Estimated by a model fitted to DFT

polar orthorhombic HfO2 (space group Pca21), first-neighbour pair formed by W substituting for Hf and the V_O defect
functional: ML-predicted HSE06
remark: shallow levels aren't counted
ε(-3/-4) above the valence band maximum: 5.22 eV

alpha-Al2O3 (space group R-3c), N_i interstitial beside Fe substituting for Al
functional: ML-HSE06
remark: shallow levels aren't counted
transition level above valence band (+2/+1): 1.39 eV